A fitted model's guesses for real and hypothetical materials (not calculations)

| Formula | Space group | System | Method | Remark | Result |
|---|---|---|---|---|---|
| a-SiO<sub>2</sub>/a-HfO<sub>2</sub> interface with Nd–Y oxide interlayer (cation ratio 50:50, total cation dose 3.6×10¹⁴ cm⁻²) | - | - | ML-DFT-r2SCAN | a learned potential made the glass; this method failed a lab check; the HfO2 is largely crystalline | threshold shift -0.505 V |
| interface of In<sub>0.1875</sub>Al<sub>0.8125</sub>As<sub>0.6875</sub>P<sub>0.3125</sub> with GaSb<sub>0.25</sub>As<sub>0.75</sub> on a (001) GaAs substrate | - | - | ML-HSE06 + SOC | this method failed a lab check | electron barrier from the first layer into the second -0.06 eV |
| Al5C3N | P63mc | Al migration by the vacancy mechanism, charge: 3, path: the easiest | ML-HSE06 on a learned potential's paths | - | migration barrier 1.42 eV |
| SrSe | Fm-3m | - | ML-DFT-HSE06 | - | electronic permittivity 4.66 |
| interface of Ga<sub>0.6875</sub>In<sub>0.3125</sub>As with In<sub>0.875</sub>Ga<sub>0.125</sub>As<sub>0.3125</sub>P<sub>0.6875</sub> on a (001) In<sub>0.875</sub>Ga<sub>0.125</sub>As substrate | - | - | ML-HSE06 + SOC | this method failed a lab check | electron barrier from the first layer into the second 0.21 eV |
| NbZrRu2 | Fm-3m | - | ML-r2SCAN, quasi-harmonic to first order | - | mean linear thermal expansion at 300 K by r2SCAN 7.4 10⁻⁶/K |
| La2V2Ge3 | Pm | (010) surface | an ML model of the study of adsorption in HSE06+D4 (starting from r2SCAN's structures) | - | adsorption energy of CO by HSE06+D4 -2.11 eV |
| pyrite-type PdSb<sub>2</sub>(100)/cubic MgTe<sub>2</sub>(100) junction | - | - | ML-r2SCAN+rVV10 | this method failed a lab check | work of separation 0.55 J/m² |
| Li<sub>3</sub>Na<sub>2</sub>N<sub>5</sub>O<sub>15</sub> | P1 | (1 -1 0)-oriented surface | ML-r2SCAN+rVV10 | - | surface energy 0.25 J/m2 |
| Pt<sub>3</sub>Ir<sub>2</sub>Rh<sub>3</sub> | Immm | - | ML-DFT-r2SCAN | - | bulk modulus 297 GPa |
| Sc<sub>14.8</sub>Si<sub>13.6</sub>Al<sub>11.6</sub>O<sub>46.2</sub>N<sub>13.8</sub> glass | - | - | ML-DFT-r2SCAN | a learned potential made the glass | estimated gap with tail states 3.24 eV |
| Cd<sub>5</sub>S<sub>7</sub> | C2/m | at 300 K | ML-r2SCAN+rVV10 | - | isotopically pure lattice thermal conductivity 1.26 W/(m K) |